Estimated by a model fitted to DFT

LiRhO₂ (0001) on top of HgI₂ (001) was studied in surrogate r²SCAN+rVV10, where its work of separation per unit area equals 0.43 J/m². Within surrogate r²SCAN+rVV10, RuAl (110) on top of LaSF (001) (remark: this method failed a lab check: work of separation) is found to have a work of separation per unit area of 1.74 J/m². Mo₅Si₃ (100) on top of Ac₂O₃ (0001) was studied in surrogate r²SCAN+rVV10 (remark: this method failed a lab check: work of separation), where its work of separation per unit area equals 1.6 J/m². Within surrogate r²SCAN+rVV10, the Ta₂Si (101)/Cu (111) interface (remark: this method has passed no lab check, and failed one on pairs that react) is found to have an interface separation energy of 3.47 J/m². Within surrogate r²SCAN+rVV10, Pt₂B (101̄0) on top of MoC (112̄0) is found to have a work of separation per unit area of 4.49 J/m². Ni₃B (010) on top of Zr₂Si (101) was studied in surrogate r²SCAN+rVV10, where its work of separation per unit area equals 4.82 J/m². Within surrogate r²SCAN+rVV10, Pm-3m LaPd3(100) on R-3m RbHoSe2(0001) (remark: this method failed a lab check: work of separation) is found to have a work of separation per unit area of 0.49 J/m². SrCN₂ (011̄2) on top of AlGaAs₂ (001) [zincblende (100)] was studied in surrogate r²SCAN+rVV10, where its work of separation per unit area equals 0.79 J/m². Within surrogate r²SCAN+rVV10, Pnma BaI2(001) on P-3m1 Nd2O2Se(0001) is found to have a work of separation per unit area of 0.43 J/m². Within surrogate r²SCAN+rVV10, InP (100) on top of CrSBr (001) is found to have a work of separation per unit area of 0.21 J/m². ferroelectric orthorhombic ZrO₂ (110) on top of Bi₄Ge₃O₁₂ (110) was studied in surrogate r²SCAN+rVV10, where its work of separation per unit area equals 1.79 J/m². Within surrogate r²SCAN+rVV10, ThNi₂ (101̄1) on top of TbHg (110) is found to have a work of separation per unit area of 2.49 J/m². SnO₂ (110) on top of ZrSe₂ (0001) was studied in surrogate r²SCAN+rVV10, where its work of separation per unit area equals 0.32 J/m². the Ni₂B (112)/Ce (001) interface was studied in surrogate r²SCAN+rVV10 (remark: this method has passed no lab check, and failed one on pairs that react), where its interface separation energy equals 3.91 J/m². Fm-3m NiSi2(110) on P-31m Ta2N(0001) was studied in surrogate r²SCAN+rVV10, where its work of separation per unit area equals 4.4 J/m². Within surrogate r²SCAN+rVV10, CoPt (100) on top of HfIr₃ (111) is found to have a work of separation per unit area of 4.37 J/m². R3c ZnSnO3(11-20) on Pnma SrTa2O6(100) was studied in surrogate r²SCAN+rVV10, where its work of separation per unit area equals 1.57 J/m². Y₃TaO₇ (100) on top of AlP (110) was studied in surrogate r²SCAN+rVV10, where its work of separation per unit area equals 1.32 J/m². Cu₃Ge (001) on top of RuB₂ (110) was studied in surrogate r²SCAN+rVV10, where its work of separation per unit area equals 2.85 J/m². Within surrogate r²SCAN+rVV10, I4/mmm TiAl3(101) on I4/mmm Na2HgO2(001) (remark: this method failed a lab check: work of separation) is found to have a work of separation per unit area of 1.27 J/m². Within surrogate r²SCAN+rVV10, Pt₂Ge₃ (100) on top of PdTe₂ (0001) is found to have a work of separation per unit area of 1.55 J/m². Within surrogate r²SCAN+rVV10, Al (111) on top of Ca₄P₂O (001) (remark: this method failed a lab check: work of separation) is found to have a work of separation per unit area of 1.09 J/m². SrSn (001) on top of AgScO₂ (011̄2) was studied in surrogate r²SCAN+rVV10 (remark: this method failed a lab check: work of separation), where its work of separation per unit area equals 0.85 J/m². P4/nmm SrTiN2(001) on I41/amd TiO2(112) was studied in surrogate r²SCAN+rVV10, where its work of separation per unit area equals 1.04 J/m². the LaGaO₃ (010)/CuPd (110) interface was studied in surrogate r²SCAN+rVV10 (remark: this method failed a lab check: a work of adhesion's change between two substrates), where its interface separation energy equals 1.88 J/m². Within surrogate r²SCAN+rVV10, Fm-3m HoTe(100) on Pm-3m LaB6(111) is found to have a work of separation per unit area of 1.12 J/m². R-3c TeO3(12-32) on P42/nmc ZrO2(101) was studied in surrogate r²SCAN+rVV10, where its work of separation per unit area equals 1.07 J/m². Within surrogate r²SCAN+rVV10, Si (110) on top of GaF₃ (011̄2) is found to have a work of separation per unit area of 1.28 J/m². Mg (101̄1) on top of CoSn (202̄1) was studied in surrogate r²SCAN+rVV10, where its work of separation per unit area equals 1.91 J/m². Na (110) on top of Ta (111) was studied in surrogate r²SCAN+rVV10, where its work of separation per unit area equals 1.4 J/m². the Ta-ended tungsten carbide-type TaN (101̄1)/TiN (001) interface was studied in surrogate r²SCAN+rVV10 (remark: this method has passed no lab check, and failed one on pairs that react), where its interface separation energy equals 2.73 J/m². TiCoSb (110) on top of Ge (100) was studied in surrogate r²SCAN+rVV10, where its work of separation per unit area equals 2.48 J/m².